Machine-learning estimates, not calculations

[ML-predicted HSE06] polar orthorhombic hafnium dioxide [Pca21], lutetium on the hafnium site neighboring strontium on the hafnium site: binding energy (positive if they attract) (Lu_Hf(-1) + Sr_Hf(0) → Lu_Hf–Sr_Hf(-1)) = 0.22 eV